Surrogate-model predictions

Calculations on hexagonal neodymium(0001) on a tetragonal HgCdTe2(100) [zincblende (110)] substrate with ML-estimated r2SCAN+rVV10 (remark: this method failed a lab check: work of separation) yield an interface separation energy of 1.84 J/m2.

With ML-estimated r2SCAN+rVV10, we obtain for monoclinic Pt6Si5(001) on a tetragonal SrAu2O4(100) substrate (remark: this method failed a lab check: work of separation) an interface separation energy of 3.99 J/m2.

Calculations on orthorhombic germanium monosulfide (100) on an anticotunnite cesium sulfide (001) substrate with ML-estimated r2SCAN+rVV10 yield an interface separation energy of 0.49 J/m2.

Calculations on I4/mcm CuAl2(211) on Cmcm ScGe(010) with ML-estimated r2SCAN+rVV10 yield an interface separation energy of 2.17 J/m2.